# Estimates from a network trained on simulations for real and hypothetical materials

When amorphous As92Al8 oxynitride with 11% N is calculated with an ML model of a learned potential, the density ρ is 3.68 g/cm^3.
We ran ML-r2SCAN meta-GGA on K2ScPu3O12 [R-3m, no. 166] and found that its formation enthalpy is -2.68 eV/atom.
We ran ML-r²SCAN with HSE06 band edges on RhSn2 on AlN(000-1) (remark: this method failed a lab check) and found that its electron barrier height is 3.27 eV.
We ran ML-r²SCAN+rVV10 on the single-layer Bi2Se3/CuZn(110) interface and found that its unrelaxed work of adhesion is 1.03 J/m^2.
When Al(111)/Ti-ended 211 MAX-type Ti2SnC(0001) is calculated with ML-r²SCAN+rVV10 (remark: this method failed a lab check), the work of separation (WoS) is 3.79 J/m^2.
We ran ML-r²SCAN+rVV10 on Ti(0001)/lithium niobate-type LiTaO3(10−10) (remark: this method failed a lab check) and found that its work of separation (WoS) is 2.68 J/m^2.
We ran ML-r2SCAN meta-GGA on a crystalline HfTiC2 gate electrode on amorphous ZrO2 (remark: a learned potential made the glass) and found that its unrelaxed W_sep is 2.05 J/m^2.
We ran ML-r2SCAN meta-GGA on RhPd2Be3 [P4/mmm, no. 123] and found that its plasma frequency ω_p is 5.61 eV.
We ran ML-r2SCAN meta-GGA on the (101) facet of Ba3Sc2P4 [Pnma, no. 62] and found that its surface energy is 0.68 J/m^2.
When P212121 KAs(001) on R-3m B6O(0001) is calculated with ML-r²SCAN+rVV10 with HSE06 band edges, the valence band offset ΔE_v (positive if lower in the substrate) is 2.29 eV.
We ran ML-r²SCAN+rVV10 on Mg3Zn9Te4Se8 [Cm, no. 8] and found that its estimated energy band gap is 1.87 eV.
When the (151) facet of Hf2(CN2)F6 [Cmmm, no. 65] (from the bulk band edges) is calculated with ML-r2SCAN meta-GGA, the ionization energy is 7.48 eV.
When amorphous Si54Sr23Ni23 oxide is calculated with ML-r²SCAN with HSE06's shift (remark: a learned potential made the glass; this method failed a lab check), the estimated Tauc bandgap E_g is 5.18 eV.
When KBaCuSr4 [P4/nmm, no. 129] is calculated with ML-r2SCAN meta-GGA, the compression modulus is 11.1 GPa.
We ran ML-r²SCAN with HSE06's shift on amorphous W0.64Nb0.23B0.13O2.69 (remark: a learned potential made the glass; this method failed a lab check) and found that its estimated Tauc bandgap E_g is 4.01 eV.
We ran ML-r2SCAN meta-GGA on LiMg2GaS4 [I-42m, no. 121] and found that its ion-clamped dielectric constant (r²SCAN) is 4.12.
When Sb4Br13F7 [P1, no. 1] is calculated with ML-r²SCAN+D4, the formation enthalpy is -1.16 eV/atom.
When the (0001) facet of YHf3N3 [R-3m, no. 166] is calculated with ML-r²SCAN+rVV10, the surface energy is 2.26 J/m^2.
We ran ML-r²SCAN+rVV10 on the (100) facet of ScSb3Se6 [P21/c, no. 14] (from the bulk band edges) and found that its ionization energy is 5.22 eV.
When In0.1875Ga0.8125As0.6875Sb0.3125/InAs0.8125P0.1875 on InP(110) is calculated with ML-HSE06+SOC (remark: this method failed a lab check), the conduction band offset ΔE_c (positive if lower in the first layer) is -0.23 eV.
We ran ML-r²SCAN+rVV10 with HSE06 band edges on a C49 ZrSi2(010)/cubic ZnGa2O4(100) stack (remark: this method failed a lab check) and found that its electron barrier height is 0.51 eV.
When LaBiO2 [Cccm, no. 66] is calculated with ML-r2SCAN meta-GGA, the formation enthalpy is -2.57 eV/atom.
When Fm-3m KF(100) on Pnma SrIn2O4(101), fit 4 is calculated with ML-r²SCAN+rVV10 (remark: this method failed a lab check), the work of interfacial separation is 0.68 J/m^2.
We ran ML-r2SCAN meta-GGA on the (0001) facet of Co2HfO6 [P-31m, no. 162] and found that its surface energy is 1.15 J/m^2.